Surrogate-model predictions

MgGeAs$_{2}$(100) covered by Ir$_{3}$Si$_{4}$(100) / ML-predicted r2SCAN+rVV10 (remark: this method failed a lab check: work of separation) / W$_{sep}$: 2.13 J/m^2
SrZnF$_{4}$(101) covered by IrSi(101) / ML-predicted r2SCAN+rVV10 (remark: this method failed a lab check: work of separation) / W$_{sep}$: 1.35 J/m^2
Hf$_{2}$N$_{2}$S(0001) covered by KAuO$_{2}$(001) / ML-predicted r2SCAN+rVV10 / W$_{sep}$: 0.31 J/m^2
Bi$_{2}$OS$_{2}$(001) covered by ScF$_{3}$(100) / ML-predicted r2SCAN+rVV10 / W$_{sep}$: 0.48 J/m^2
AlTaO$_{4}$(010) covered by Ru(0001) / ML-predicted r2SCAN+rVV10 (remark: this method failed a lab check: work of separation) / W$_{sep}$: 1.58 J/m^2
Mg$_{2}$V$_{2}$O$_{7}$(001) covered by Ti$_{2}$O(01$\bar{1}$1) / ML-predicted r2SCAN+rVV10 (remark: this method failed a lab check: work of separation) / W$_{sep}$: 2.42 J/m^2
P6/mmm ThIr5(10-10) on Pbcn V2C(010) / ML-predicted r2SCAN+rVV10 / W$_{sep}$: 5.24 J/m^2
FeAl$_{6}$(100) covered by NbB$_{2}$(10$\bar{1}$1) / ML-predicted r2SCAN+rVV10 / W$_{sep}$: 2.44 J/m^2
Bi$_{2}$O$_{3}$(010) covered by B$_{6}$O(01$\bar{1}$2) / ML-predicted r2SCAN+rVV10 / W$_{sep}$: 1.21 J/m^2
P63/mmc Re(10-11) on I4/mcm Hf2Si(101) / ML-predicted r2SCAN+rVV10 / W$_{sep}$: 5.22 J/m^2
Pm-3m HoMg(100) on Pm-3m KMgF3(110) / ML-predicted r2SCAN+rVV10 (remark: this method failed a lab check: work of separation) / W$_{sep}$: 0.99 J/m^2
Sr-ended SrZrO$_{3}$(010) (orthorhombic perovskite type) with a Pb(001) overlayer / ML-predicted r2SCAN+rVV10 (remark: this method failed a lab check: a work of adhesion's change between two substrates) / W$_{sep}$: 0.62 J/m^2
Xe(110) covered by tetragonal ZrO$_{2}$(001) / ML-predicted r2SCAN+rVV10 / W$_{sep}$: 0.17 J/m^2
P63/mcm Zr5Si3(10-10) on Fm-3m Rh(110) / ML-predicted r2SCAN+rVV10 / W$_{sep}$: 5.23 J/m^2
K$_{2}$O(111) covered by Ti$_{3}$O(0001) / ML-predicted r2SCAN+rVV10 (remark: this method failed a lab check: work of separation) / W$_{sep}$: 0.6 J/m^2
P42/mnm FeF2(110) on Fm-3m CaO(100) / ML-predicted r2SCAN+rVV10 / W$_{sep}$: 1.13 J/m^2
HoHg(111) covered by Hf$_{5}$Si$_{3}$(0001) / ML-predicted r2SCAN+rVV10 / W$_{sep}$: 2.9 J/m^2
Ir$_{2}$P(111) covered by HfH$_{2}$(112) / ML-predicted r2SCAN+rVV10 / W$_{sep}$: 3.35 J/m^2
KSmS$_{2}$(10$\bar{1}$4) covered by Zr(0001) / ML-predicted r2SCAN+rVV10 (remark: this method failed a lab check: work of separation) / W$_{sep}$: 1.52 J/m^2
I4/mcm Hf2Ge(112) on Fm-3m Pt(111) / ML-predicted r2SCAN+rVV10 / W$_{sep}$: 5.07 J/m^2
LaCu$_{2}$(10$\bar{1}$1) covered by cubic TaN(100) / ML-predicted r2SCAN+rVV10 / W$_{sep}$: 1.95 J/m^2
NaYS$_{2}$(0001) covered by Mo$_{3}$Al$_{2}$C(110) / ML-predicted r2SCAN+rVV10 (remark: this method failed a lab check: work of separation) / W$_{sep}$: 0.96 J/m^2
CoB(001) covered by HfMo$_{2}$(111) / ML-predicted r2SCAN+rVV10 / W$_{sep}$: 5.74 J/m^2
Gd$_{2}$Sn$_{2}$O$_{7}$(110) covered by MnS(100) / ML-predicted r2SCAN+rVV10 / W$_{sep}$: 0.99 J/m^2